Surrogate-model predictions

Compound & Theory & Remark & Result \\
\hline
film of MgTa$_{2}$O$_{6}$ (100) (P4$_{2}$/mnm) on YPO$_{4}$ (110) (I4$_{1}$/amd) & ML-r2SCAN+rVV10 & - & separation work 1.67 J/m² \\
film of Nb$_{4}$O$_{5}$ (201) (P4$_{2}$/nmc) on CaI$_{2}$ (0001) (P$\bar{3}$m1) & ML-r2SCAN+rVV10 & this method failed a lab check: work of separation & separation work 0.3 J/m² \\
film of YVO$_{4}$ (110) (I4$_{1}$/amd) on YPO$_{4}$ (110) (I4$_{1}$/amd) & ML-r2SCAN+rVV10 & - & separation work 1.35 J/m² \\
P63/mmc Nb4AlC3(0001) on Pm-3m FeNi3(111) & ML-r2SCAN+rVV10 & - & separation work 4.87 J/m² \\
film of Hf$_{2}$S (0001) (P6$_{3}$/mmc) on Bi$_{2}$O$_{3}$ (010) (P2$_{1}$/c) & ML-r2SCAN+rVV10 & this method failed a lab check: work of separation & separation work 2.85 J/m² \\
P4/mmm CoPt(100) on Pbcn V2C(111) & ML-r2SCAN+rVV10 & - & separation work 4.84 J/m² \\
film of TaNi$_{2}$ (110) (I4/mmm) on Ag$_{5}$SbS$_{4}$ (010) (Cmc2$_{1}$) & ML-r2SCAN+rVV10 & this method failed a lab check: work of separation & separation work 2.48 J/m² \\
film of Mo$_{3}$Si (111) (Pm$\bar{3}$n) on Pt$_{2}$Te$_{3}$ (0001) (R$\bar{3}$m) & ML-r2SCAN+rVV10 & - & separation work 2.27 J/m² \\
Li (110) coating on LaAlO$_{3}$ (10$\bar{1}$4) (rhombohedral perovskite type) & ML-r2SCAN+rVV10 & this method failed a lab check: a work of adhesion's change between two substrates & ideal work of separation (W$_{sep}$) 1.34 J/m² \\
film of Mo$_{3}$Si (110) (Pm$\bar{3}$n) on Al (111) (Fm$\bar{3}$m) & ML-r2SCAN+rVV10 & - & separation work 4.56 J/m² \\
film of Ba$_{2}$BiSbO$_{6}$ (10$\bar{1}$4) (R$\bar{3}$) on NaBr (110) (Fm$\bar{3}$m) & ML-r2SCAN+rVV10 & - & separation work 0.61 J/m² \\
film of PdSb$_{2}$ (110) (Pa$\bar{3}$) on ScB$_{2}$ (10$\bar{1}$1) (P6/mmm) & ML-r2SCAN+rVV10 & - & separation work 2.23 J/m² \\
film of ZrMo$_{2}$ (110) (Fd$\bar{3}$m) on Cu$_{3}$TaSe$_{4}$ (110) (P$\bar{4}$3m) & ML-r2SCAN+rVV10 & this method failed a lab check: work of separation & separation work 2.82 J/m² \\
P63mc GaN(11-20) on Pnma NaMgF3(101) & ML-r2SCAN+rVV10 & - & separation work 1.52 J/m² \\
film of TbN (100) (Fm$\bar{3}$m) on BaSe (100) (Fm$\bar{3}$m) & ML-r2SCAN+rVV10 & - & separation work 0.47 J/m² \\
film of Na (100) (Im$\bar{3}$m) on SiSe$_{2}$ (010) (Ibam) & ML-r2SCAN+rVV10 & this method failed a lab check: work of separation & separation work 1.3 J/m² \\